Neural-network predictions for possibly hypothetical materials

Task: estimate the ML-DFT-r2SCAN result for LuIrO₄ (Cmc2₁, No. 36).
Answer: R at λ = 450 nm 19.8 %

Q: What does ML-DFT-r2SCAN give for Yb₂AgSn (Amm2, No. 38)?
A: The R at λ = 450 nm is 50.5 %.

Q: What does ML-DFT-r2SCAN give for YBe13 (Fm-3c)?
A: The R at λ = 450 nm is 44.6 %.

Q: What does ML-DFT-r2SCAN give for Ti₂Mn₅Nb₄Rh (Immm, No. 71)?
A: The R at λ = 450 nm is 57.4 %.

Task: estimate the ML-DFT-r2SCAN result for Zr₄AgC₃ (P6₃/mmc, No. 194).
Answer: R at λ = 450 nm 43.1 %

Task: estimate the ML-DFT-r2SCAN result for Ca₂₄Zn₄Ni₂Sn₃ (R3m, No. 160).
Answer: R at λ = 450 nm 51.5 %

Q: What does ML-DFT-r2SCAN give for HoPd₅Ga₂ (Immm, No. 71)?
A: The R at λ = 450 nm is 56.4 %.

Q: What does ML-r2SCAN+rVV10 give for Sr2CaCu3Bi4 (P-4m2)?
A: The R at λ = 450 nm is 47.3 %.

Q: What does ML-DFT-r2SCAN give for Mg₂RuB₆ (Pbam, No. 55)?
A: The R at λ = 450 nm is 39.6 %.

Task: estimate the ML-DFT-r2SCAN result for Ba2AgIn3Ga4 (P4/mbm).
Answer: R at λ = 450 nm 58.1 %

Task: estimate the ML-DFT-r2SCAN result for Ac₂La₃Ni₂Ru₂ (P2₁/m, No. 11).
Answer: R at λ = 450 nm 56.4 %

Q: What does ML-DFT-r2SCAN give for Ti2Nb29Al7Ni35Mo (P4/mmm)?
A: The R at λ = 450 nm is 54.2 %.

Task: estimate the ML-DFT-r2SCAN result for CaCeZrPt₂ (I4̄m2, No. 119).
Answer: R at λ = 450 nm 39.9 %

Task: estimate the ML-DFT-r2SCAN result for ScCu₆Al₆ (Immm, No. 71).
Answer: R at λ = 450 nm 56.4 %

Q: What does ML-DFT-r2SCAN give for Zr₄FeNiSn₂ (R3m, No. 160)?
A: The R at λ = 450 nm is 48.4 %.

Task: estimate the ML-DFT-r2SCAN result for Y₂Sn₂₇RhAu₉ (Cmme, No. 67).
Answer: R at λ = 450 nm 67.1 %

Task: estimate the ML-DFT-r2SCAN result for ScPdSb (P6₃/mmc, No. 194).
Answer: R at λ = 450 nm 45.0 %

Q: What does ML-DFT-r2SCAN give for Sc₃Ni₈Ga (R3m, No. 160)?
A: The R at λ = 450 nm is 53.9 %.

Task: estimate the ML-DFT-r2SCAN result for V6C2N (P-3m1).
Answer: R at λ = 450 nm 55.0 %

Q: What does ML-r2SCAN+rVV10 give for NiZnBi₄ (P2₁/c, No. 14)?
A: The R at λ = 450 nm is 66.5 %.

Task: estimate the ML-DFT-r2SCAN result for Zr₅Cu₄Ga (P4/mmm, No. 123).
Answer: R at λ = 450 nm 45.5 %

Q: What does ML-DFT-r2SCAN give for PtNi₂NaB (P4/mmm, No. 123)?
A: The R at λ = 450 nm is 54.8 %.

Task: estimate the ML-DFT-r2SCAN result for Sc₂GaNb₁₆ (R3m, No. 160).
Answer: R at λ = 450 nm 56.3 %

Q: What does ML-DFT-r2SCAN give for Ni₃Ge₂ (P6̄m2, No. 187)?
A: The R at λ = 450 nm is 42.0 %.